Rough figures, taken from calculations and perturbed at random

Compound; System; Theory; Result
monoclinic HfO2; nearest-neighbour pair of Y occupying one Hf site and a single Ti atom replacing Hf; approximate HSE06; 0/-1 ionization level above the VBM 0.84 eV
Hf0.5Zr0.5O2 in hafnia's polar orthorhombic form, with Hf and Zr in alternate (001) planes; La_Zr-V_O complex; approximate HSE06; fixed-charge binding energy for La_Zr(-1) + v_O(+2) → La_Zr–v_O(+1) 1.3 eV